ML estimates for materials that may not exist.

an ML model of a dielectric-dependent hybrid + SOC predicts that the junction between β-AlGa0.5In0.5O3 and β-Ga1.75In0.25O3, coherently strained to (001)-oriented β-Al0.25Ga1.75O3 (remark: this method failed a lab check) has an electron barrier from the first layer into the second of -0.26 eV. an ML model of a dielectric-dependent hybrid + SOC gives SrSnO3/BiScO3 on LaGaO3(001) (remark: this method failed a lab check) an electron barrier from the first layer into the second of 0.44 eV. an ML model of a dielectric-dependent hybrid + SOC predicts that the junction between β-Al1.25In0.5Ga0.25O3 and β-Al1.5In0.25Ga0.25O3, coherently strained to (001)-oriented β-Al1.25Ga0.75O3 (remark: this method failed a lab check) has an electron barrier from the first layer into the second of 0.55 eV. an ML model of a dielectric-dependent hybrid + SOC predicts that the junction between Sr0.5Ca0.5Zr0.5Ti0.5O3 and LaLuO3, coherently strained to (001)-oriented LaScO3 (remark: this method failed a lab check) has an electron barrier from the first layer into the second of 2.66 eV. an ML model of a dielectric-dependent hybrid + SOC gives K0.5Na0.5TaO3/PbZr0.75Sn0.25O3 on LaScO3(001) (remark: this method failed a lab check) an electron barrier from the first layer into the second of 0.32 eV. an ML model of a dielectric-dependent hybrid + SOC predicts that the junction between LaGaO3 and SrZrO3, coherently strained to (001)-oriented CaTiO3 (remark: this method failed a lab check) has an electron barrier from the first layer into the second of -0.32 eV. an ML model of a dielectric-dependent hybrid + SOC predicts that KTaO3/LaGa0.25Sc0.75O3 on YScO3(001) (remark: this method failed a lab check) has an electron barrier from the first layer into the second of 2.81 eV. an ML model of a dielectric-dependent hybrid + SOC predicts that the junction between LaIn0.75Ga0.25O3 and SrZrO3, coherently strained to (001)-oriented Ba0.5Ca0.5HfO3 (remark: this method failed a lab check) has an electron barrier from the first layer into the second of 0.42 eV. an ML model of a dielectric-dependent hybrid + SOC predicts that the junction between Ba0.5Pb0.5Hf0.75Ti0.25O3 and BiLu0.5Al0.5O3, coherently strained to (001)-oriented SrHfO3 (remark: this method failed a lab check) has an electron barrier from the first layer into the second of -0.31 eV. an ML model of a dielectric-dependent hybrid + SOC gives the junction between CaSnO3 and SrSnO3, coherently strained to (001)-oriented SrSn0.75Ti0.25O3 (remark: this method failed a lab check) an electron barrier from the first layer into the second of -0.33 eV. an ML model of a dielectric-dependent hybrid + SOC predicts that the junction between β-AlGa0.75In0.25O3 and β-Ga1.75In0.25O3, coherently strained to (010)-oriented β-AlGaO3 (remark: this method failed a lab check) has an electron barrier from the first layer into the second of -0.90 eV. an ML model of a dielectric-dependent hybrid + SOC gives the junction between KSb0.75Ta0.25O3 and La0.5Bi0.5Al0.25Lu0.75O3, coherently strained to (001)-oriented PbTiO3 (remark: this method failed a lab check) an electron barrier from the first layer into the second of 2.40 eV.